# Neural-network predictions for materials that may not exist

ML-r2SCAN+rVV10 gives the (001) surface of InSeBr [P21/c] an ionization energy of 6.89 eV.
ML-DD-RSH-CAM predicts that the V_O defect in HgN2O2Si2 [Pbcn] (remark: further charges may be stable) has a (+1/0) defect level above the top of the valence band of 2.29 eV.
ML-r2SCAN gives amorphous Hf47Si41Mo12 oxide (remark: a learned potential made the glass) a zero-frequency dielectric constant of 10.1.
ML-r2SCAN with HSE06's shift gives a-As0.33Se0.25Ge0.21Te0.21 (remark: a learned potential made the glass; this method failed a lab check) an estimated optical band gap (Tauc) of 0.92 eV.
ML-HSE06 gives CaHgO2 [Pna21] an ion-clamped dielectric constant of 3.74.
an ML model of the study of a defect (r2SCAN, against HSE06's band edges, with one trapped carrier's self-interaction removed) gives the Ba_Ge defect in CaGeMgO4 [Fd-3m] (remark: further charges may be stable) an energy of formation of the defect with the Fermi energy at the gap centre, in the growth limit that favours it of 5.38 eV.
ML-r2SCAN+rVV10 with HSE06 band edges predicts that the Li_Cd defect in AgCd2InS4 [I-42m] (remark: further charges may be stable) has an acceptor ionization energy (0/−1) of 0.15 eV.
ML-r2SCAN predicts that CsO2Tl [Ima2] has a directionally averaged lattice thermal conductivity κl at room temperature for a monoisotopic composition (Peierls–Boltzmann equation, r2SCAN) of 1.33 W m-1 K-1.
ML-r2SCAN+rVV10 with HSE06 band edges gives the Pr_Sn defect in Ba2SnTe3 [P-3m1] (under the most favorable growth conditions for the defect) (remark: further charges may be stable) a defect formation energy at mid-gap of -0.09 eV.
ML-r2SCAN gives H5PtZn2 [Pnma] a hole effective mass mp* of 0.71 m₀.
ML-r2SCAN with HSE06 band edges gives the O_F defect in FK2O3P [R-3m] (remark: further charges may be stable) an acceptor ionization energy (0/−1) of 2.63 eV.
ML-r2SCAN+rVV10 with HSE06 band edges predicts that the V_As defect in AsLiSr [P-6m2] (remark: further charges may be stable) has a (+1/0) defect level above the top of the valence band of 1.43 eV.
ML-r2SCAN with HSE06 band edges predicts that Ti2Pd on β-Ga2O3(100) (remark: this method failed a lab check) has an electron Schottky barrier of 0.03 eV.
ML-r2SCAN+rVV10 gives monolayer HfSe2 supported on Ni(100) an unrelaxed interfacial cleavage energy of 1.34 J/m².
ML-r2SCAN gives PtCuZnAl [F-43m] a compression modulus of 170 GPa.
an ML model of the study of adsorption in HSE06+D4 (starting from r2SCAN's structures) gives a (001)-oriented surface of P2RuZr [C2/m] a HCOO adsorption energy (HSE06+D4) of -2.07 eV.
ML-RPBE gives a (010)-oriented surface of AuCuGeSe3 [P-1] a H adsorption energy (RPBE) of 0.63 eV.
ML-r2SCAN gives La2O6W [P2/c] a shear elastic modulus of 56 GPa.
ML-r2SCAN+rVV10 gives HgPr4Ru [F-43m] (remark: 4f levels left out) an estimated electronic band gap of 0.00 eV.
ML-HSE06 predicts that amorphous silicon aluminum oxynitride (Al/(Si+Al) = 0.15, N/(N+O) = 0.22) (remark: a learned potential made the glass) has an estimated bandgap with tail states of 5.01 eV.
ML-r2SCAN+rVV10 predicts that a film of Cr(110) on YB-ended YB2(11−21) (remark: this method failed a lab check) has an interface separation energy of 3.44 J/m².
ML-r2SCAN+D3 gives a-Te0.47Ge0.29S0.1As0.09Si0.05 (remark: a learned potential made the glass) an estimated electronic gap not counting tail states of 1.08 eV.
ML-r2SCAN predicts that a-Sn0.5In0.39Ga0.11Ox (remark: a learned potential made the glass) has a zero-frequency dielectric constant of 15.0.
ML-r2SCAN predicts that CaZn on top of HfO2 (remark: a learned potential made the glass) has a work of separation with slabs frozen at the interface geometry of 2.63 J/m².